Estimates from a network trained on simulations for known or invented materials.

With an ML model of a dielectric-dependent hybrid with spin–orbit coupling, we obtain for the interface of LaAlO₃ with BaTiO₃ (substrate: KNbO₃(001)) (remark: this method failed a lab check) a VBM of the first layer relative to the second layer of -0.14 eV.
With an ML model of a dielectric-dependent hybrid with spin–orbit coupling, we obtain for the interface of NaNbO₃ with Ag₀.₅K₀.₅SbO₃ (substrate: LaBiO₃(001)) (remark: this method failed a lab check) a VBM of the first layer relative to the second layer of -0.16 eV.
With an ML model of a dielectric-dependent hybrid with spin–orbit coupling, we obtain for KNbO3/KTa0.5Sb0.5O3 on LaScO3(001) (remark: this method failed a lab check) a VBM of the first layer relative to the second layer of 0.51 eV.
Calculations on the interface of KSb₀.₅Nb₀.₅O₃ with LaScO₃ (substrate: La₀.₅Bi₀.₅ScO₃(001)) with an ML model of a dielectric-dependent hybrid with spin–orbit coupling (remark: this method failed a lab check) yield a VBM of the first layer relative to the second layer of -0.25 eV.
Calculations on La0.5Y0.5InO3/Ba0.5Sr0.5HfO3 on BaHf0.5Ti0.5O3(001) with an ML model of a dielectric-dependent hybrid with spin–orbit coupling (remark: this method failed a lab check) yield a VBM of the first layer relative to the second layer of 0.55 eV.
With an ML model of a dielectric-dependent hybrid with spin–orbit coupling, we obtain for the interface of β-AlGaO₃ with β-Al₁.₅In₀.₂₅Ga₀.₂₅O₃ (substrate: β-In₀.₂₅Ga₁.₇₅O₃(010)) (remark: this method failed a lab check) a VBM of the first layer relative to the second layer of 0.21 eV.
With an ML model of a dielectric-dependent hybrid with spin–orbit coupling, we obtain for the interface of KNbO₃ with Sr₀.₅Ba₀.₅ZrO₃ (substrate: PrScO₃(001)) (remark: this method failed a lab check) a VBM of the first layer relative to the second layer of 0.53 eV.
Calculations on the interface of β-In₀.₅Al₀.₅GaO₃ with β-Al₁.₂₅Y₀.₂₅Ga₀.₅O₃ (substrate: β-Al₁.₂₅In₀.₅Ga₀.₂₅O₃(010)) with an ML model of a dielectric-dependent hybrid with spin–orbit coupling (remark: this method failed a lab check) yield a VBM of the first layer relative to the second layer of 0.33 eV.
With an ML model of a dielectric-dependent hybrid with spin–orbit coupling, we obtain for the interface of β-Ga₁.₇₅Al₀.₂₅O₃ with β-In₀.₅Al₀.₅GaO₃ (substrate: β-Al₀.₇₅In₀.₂₅GaO₃(001)) (remark: this method failed a lab check) a VBM of the first layer relative to the second layer of -0.23 eV.
With an ML model of a dielectric-dependent hybrid with spin–orbit coupling, we obtain for β-Al0.75Ga1.25O3/β-AlLuO3 on β-Al0.5Ga1.5O3(−201) (remark: this method failed a lab check) a VBM of the first layer relative to the second layer of -0.32 eV.
With an ML model of a dielectric-dependent hybrid with spin–orbit coupling, we obtain for the interface of β-AlGaO₃ with β-Ga₀.₅Al₁.₅O₃ (substrate: β-Al₀.₅Ga₁.₅O₃(001)) (remark: this method failed a lab check) a VBM of the first layer relative to the second layer of 0.17 eV.
With an ML model of a dielectric-dependent hybrid with spin–orbit coupling, we obtain for K0.5Na0.5Ta0.25Nb0.75O3/YAl0.5Sc0.5O3 on SrTiO3(001) (remark: this method failed a lab check) a VBM of the first layer relative to the second layer of 0.11 eV.
With an ML model of a dielectric-dependent hybrid with spin–orbit coupling, we obtain for the interface of β-In₀.₅Al₁.₅O₃ with β-Ga₂O₃ (substrate: β-AlIn₀.₂₅Ga₀.₇₅O₃(001)) (remark: this method failed a lab check) a VBM of the first layer relative to the second layer of -0.24 eV.
With an ML model of a dielectric-dependent hybrid with spin–orbit coupling, we obtain for the interface of BaSnO₃ with PbTi₀.₅Hf₀.₅O₃ (substrate: KTaO₃(001)) (remark: this method failed a lab check) a VBM of the first layer relative to the second layer of -1.58 eV.
Calculations on the interface of β-In₀.₅Al₁.₅O₃ with β-Ga₀.₇₅Al₁.₂₅O₃ (substrate: β-Ga₂O₃(010)) with an ML model of a dielectric-dependent hybrid with spin–orbit coupling (remark: this method failed a lab check) yield a VBM of the first layer relative to the second layer of -0.19 eV.
Calculations on KTaO3/La0.5Y0.5ScO3 on PbSnO3(001) with an ML model of a dielectric-dependent hybrid with spin–orbit coupling (remark: this method failed a lab check) yield a VBM of the first layer relative to the second layer of 0.13 eV.
Calculations on the interface of β-Al₀.₂₅In₀.₅Ga₁.₂₅O₃ with β-Al₁.₂₅In₀.₂₅Ga₀.₅O₃ (substrate: β-Ga₂O₃(001)) with an ML model of a dielectric-dependent hybrid with spin–orbit coupling (remark: this method failed a lab check) yield a VBM of the first layer relative to the second layer of 0.41 eV.
With an ML model of a dielectric-dependent hybrid with spin–orbit coupling, we obtain for La0.5Y0.5ScO3/SrZrO3 on Y0.5Bi0.5ScO3(001) (remark: this method failed a lab check) a VBM of the first layer relative to the second layer of 0.57 eV.
With an ML model of a dielectric-dependent hybrid with spin–orbit coupling, we obtain for the interface of β-Ga₁.₂₅Al₀.₇₅O₃ with β-AlGaO₃ (substrate: β-Al₀.₂₅In₀.₅Ga₁.₂₅O₃(001)) (remark: this method failed a lab check) a VBM of the first layer relative to the second layer of 0.08 eV.
Calculations on the interface of BaZrO₃ with BiLu₀.₅Ga₀.₅O₃ (substrate: LaScO₃(001)) with an ML model of a dielectric-dependent hybrid with spin–orbit coupling (remark: this method failed a lab check) yield a VBM of the first layer relative to the second layer of -1.20 eV.
Calculations on the interface of SrSnO₃ with Na₀.₅K₀.₅TaO₃ (substrate: BaGeO₃(001)) with an ML model of a dielectric-dependent hybrid with spin–orbit coupling (remark: this method failed a lab check) yield a VBM of the first layer relative to the second layer of -0.41 eV.
Calculations on the interface of β-Ga₀.₇₅Al₁.₂₅O₃ with β-Al₀.₂₅In₀.₂₅Ga₁.₅O₃ (substrate: β-Al₁.₅Ga₀.₅O₃(2̄01)) with an ML model of a dielectric-dependent hybrid with spin–orbit coupling (remark: this method failed a lab check) yield a VBM of the first layer relative to the second layer of -0.49 eV.
With an ML model of a dielectric-dependent hybrid with spin–orbit coupling, we obtain for the interface of AgNb₀.₇₅Ta₀.₂₅O₃ with SrSnO₃ (substrate: BiScO₃(001)) (remark: this method failed a lab check) a VBM of the first layer relative to the second layer of 1.35 eV.
Calculations on the interface of YScO₃ with SrHfO₃ (substrate: KNbO₃(001)) with an ML model of a dielectric-dependent hybrid with spin–orbit coupling (remark: this method failed a lab check) yield a VBM of the first layer relative to the second layer of 0.56 eV.